Please note that all values here are machine-learned estimates of the indicated method's results, not actual calculations or measurements. Some random noise has been added.

As for a film of Rh(111) on corundum-type Al2O3(0001) with B at 0.62 monolayer coverage at the interface (remark: this method failed a lab check: a work of adhesion's change between two substrates), the separation energy per unit area (after relaxation, impurity kept on the side that minimizes the energy) with ML-estimated r2SCAN+rVV10 comes out at about 1.6 J/m².
ML-estimated HSE06 association energy (energy released on pairing, with all species neutral) for the Al monovacancy immediately neighbouring the Ta_Al substitutional defect in AlN: 4.78 eV.
Result for an extra Li atom between lattice sites at the interface of Hf2Ga3 (relaxed from COD 1522706) on Si(110) (remark: an idealized interface), ML-estimated r2SCAN level, interface segregation energy (referenced to the dopant inside the semiconductor, negative if the best interface site attracts it): -0.8 eV.
ML-estimated r2SCAN segregation energy per atom (most stable interface position minus a position inside the semiconductor) for Mo at an interstitial site at the interface that SiGe(110) forms with Ni2Si (remark: an idealized interface): -1.7 eV.
Based on ML-estimated r2SCAN, the minimum segregation energy (interface minus semiconductor interior, at the most favourable site) for S on the Si sublattice at an interface site in the LaOs2/Si(111) stack (remark: an idealized interface) is estimated at -3.0 eV.
The ML-estimated r2SCAN segregation energy (energy change on moving the dopant from inside the semiconductor to its most stable interface site) for the CuGa2/Ge(110) heterointerface hosting the C-on-Ge substitution (remark: an idealized interface) is -0.1 eV.
